crystal; space group; system; theory; remark; result
non-crystalline Sn0.6Hf0.4O2; -; -; ML-r2SCAN+rVV10; a learned potential made the glass; energy of formation ΔEf -2.5 eV/atom
Al2Ni15Ag2Rh; P-1; Rh and Ni on each other's sites, charge: 0; ML-r2SCAN; -; formation energy of a pair of neighbouring anti-site defects -0.3 eV
SrSnxTi1−xO3 (x = 0.5)/YScO3 heterojunction (substrate: BaTiO3(001)); -; -; an ML model of a dielectric-dependent hybrid with spin–orbit coupling; this method failed a lab check; valence-band offset (SrSn0.5Ti0.5O3 minus YScO3) -0.3 eV
rhombohedral Al4C3; R-3m, no. 166; silicon atom occupying a carbon lattice site, at the defect's most favorable μ limit; ML-r2SCAN with HSE06 band edges; further charges may be stable; defect formation energy at mid-gap 1.8 eV
MnZn2Ga2P4; C2/c; -; ML-r2SCAN+rVV10; -; mh* 0.6 m₀
amorphous Si85Al13Ge2 oxynitride with 58% N; -; -; ML-r2SCAN with HSE06's shift; "a learned potential made the glass; this method failed a lab check"; predicted Tauc gap energy ET 4.9 eV
Pm-3m LaAlO3(110) on I4/mmm Bi2O2Se(101); -; -; ML-r2SCAN+rVV10; this method failed a lab check; work of separation 0.8 J/m2
orthorhombic Ba8V3Ni3H24; Pmc21, no. 26; -; ML-r2SCAN; -; resistivity ρ at 300 K 136 μΩ·cm
K2Ga7; P-3m1; -; ML-r2SCAN; -; resistivity ρ at 300 K 55 μΩ·cm
film of PdSn4 on BP (001); -; -; ML-r2SCAN with HSE06 band edges; this method failed a lab check; n-SBH 1.1 eV
film of CaMg2 on c-BN (110); -; -; ML-r2SCAN with HSE06 band edges; this method failed a lab check; n-SBH 2.2 eV
CoAl (110) coating on SnO2 (100); -; -; ML-r2SCAN+rVV10 with HSE06 band edges; -; n-SBH -0.5 eV